At the ML-r2SCAN meta-GGA level, monoclinic Cu2Ga4Sr3 (space group C2/m) shows a resistivity–mean free path product along the best axis of 14.5 ×10⁻¹⁶ Ω m².
According to ML-r2SCAN meta-GGA, tetragonal Ag5NiZn4 (space group P4/mmm) has a resistivity–mean free path product along the best axis of 8.6 ×10⁻¹⁶ Ω m².
At the ML-r2SCAN+rVV10 level, orthorhombic AgSe2Sn2Te (space group Cmc21) shows a resistivity–mean free path product along the best axis of 28.4 ×10⁻¹⁶ Ω m².
At the ML-r2SCAN meta-GGA level, hexagonal Au7Ba2In12 (space group P-6) shows a resistivity–mean free path product along the best axis of 15.2 ×10⁻¹⁶ Ω m².
According to ML-r2SCAN meta-GGA, triclinic Co4NiPd7 (space group P-1) has a resistivity–mean free path product along the best axis of 9.8 ×10⁻¹⁶ Ω m².
According to ML-r2SCAN meta-GGA, RhPt2Au (space group P4/mmm) has a resistivity–mean free path product along the best axis of 6.81 ×10⁻¹⁶ Ω m².
According to ML-r2SCAN meta-GGA, Y3IrPdAl2Ge2 (space group P2/m) has a resistivity–mean free path product along the best axis of 19.9 ×10⁻¹⁶ Ω m².
According to ML-r2SCAN meta-GGA, monoclinic Al4C3Cu2Ga3 (space group P2/m) has a resistivity–mean free path product along the best axis of 13.6 ×10⁻¹⁶ Ω m².
At the ML-r2SCAN meta-GGA level, Y3Al6Si2B2 (space group P-4) shows a resistivity–mean free path product along the best axis of 22.5 ×10⁻¹⁶ Ω m².
At the ML-r2SCAN meta-GGA level, monoclinic Ag2GaY (space group P21/m) shows a resistivity–mean free path product along the best axis of 13.3 ×10⁻¹⁶ Ω m².
At the ML-r2SCAN meta-GGA level, tetragonal CoInPdTi (space group P4mm) shows a resistivity–mean free path product along the best axis of 13.2 ×10⁻¹⁶ Ω m².
According to ML-r2SCAN meta-GGA, hexagonal C2SiV4Zn (space group P-6m2) has a resistivity–mean free path product along the best axis of 13.6 ×10⁻¹⁶ Ω m².
According to ML-r2SCAN meta-GGA, tetragonal BaGaSr6 (space group P4/mmm) has a resistivity–mean free path product along the best axis of 39.0 ×10⁻¹⁶ Ω m².
At the ML-r2SCAN meta-GGA level, tetragonal Mg5Mn2Ti (space group I4/mmm) shows a resistivity–mean free path product along the best axis of 17.2 ×10⁻¹⁶ Ω m².
At the ML-r2SCAN meta-GGA level, hexagonal Cu6Ga2HfMg4 (space group P6/mmm) shows a resistivity–mean free path product along the best axis of 13.5 ×10⁻¹⁶ Ω m².
According to ML-r2SCAN meta-GGA, rhombohedral In2La4YZr (space group R-3m) has a resistivity–mean free path product along the best axis of 20.4 ×10⁻¹⁶ Ω m².
According to ML-r2SCAN meta-GGA, tetragonal Cu3InSn12 (space group P4/mmm) has a resistivity–mean free path product along the best axis of 10.3 ×10⁻¹⁶ Ω m².
According to ML-r2SCAN meta-GGA, Ag2PS4 (space group Cmcm) has a resistivity–mean free path product along the best axis of 24.1 ×10⁻¹⁶ Ω m².
According to ML-r2SCAN+rVV10, TaSn3S8 (space group Ibca) has a resistivity–mean free path product along the best axis of 28.5 ×10⁻¹⁶ Ω m².
At the ML-r2SCAN meta-GGA level, orthorhombic Al7Cu24Ge (space group Imm2) shows a resistivity–mean free path product along the best axis of 9.6 ×10⁻¹⁶ Ω m².
At the ML-r2SCAN meta-GGA level, orthorhombic La2Pd2Sc3 (space group Amm2) shows a resistivity–mean free path product along the best axis of 17.5 ×10⁻¹⁶ Ω m².
According to ML-r2SCAN meta-GGA, Ho (space group P63/mmc) has a resistivity–mean free path product along the best axis of 14.8 ×10⁻¹⁶ Ω m².
At the ML-r2SCAN meta-GGA level, orthorhombic Ga2Mg8S3 (space group Cmmm) shows a resistivity–mean free path product along the best axis of 24.5 ×10⁻¹⁶ Ω m².
According to ML-r2SCAN meta-GGA, monoclinic Co2SnY8 (space group C2/m) has a resistivity–mean free path product along the best axis of 32.4 ×10⁻¹⁶ Ω m².
At the ML-r2SCAN meta-GGA level, trigonal CuFePd3Sn2Y3 (space group P31m) shows a resistivity–mean free path product along the best axis of 23.6 ×10⁻¹⁶ Ω m².
According to ML-r2SCAN meta-GGA, Nb2Co2Y (space group P4/mbm) has a resistivity–mean free path product along the best axis of 17.4 ×10⁻¹⁶ Ω m².
According to ML-r2SCAN+rVV10, tetragonal S2WY6 (space group P41212) has a resistivity–mean free path product along the best axis of 43.3 ×10⁻¹⁶ Ω m².
According to ML-r2SCAN meta-GGA, hexagonal BaGa6Pt4 (space group P-6m2) has a resistivity–mean free path product along the best axis of 8.7 ×10⁻¹⁶ Ω m².
According to ML-r2SCAN meta-GGA, orthorhombic NiScSn2 (space group Pmc21) has a resistivity–mean free path product along the best axis of 14.2 ×10⁻¹⁶ Ω m².
At the ML-r2SCAN meta-GGA level, tetragonal Al2Ni5 (space group P4/mbm) shows a resistivity–mean free path product along the best axis of 12.7 ×10⁻¹⁶ Ω m².
At the ML-r2SCAN meta-GGA level, Ba8AgAu2Si (space group P2/m) shows a resistivity–mean free path product along the best axis of 40.9 ×10⁻¹⁶ Ω m².
According to ML-r2SCAN+rVV10, monoclinic PdPtSb2Sr (space group P21/m) has a resistivity–mean free path product along the best axis of 15.0 ×10⁻¹⁶ Ω m².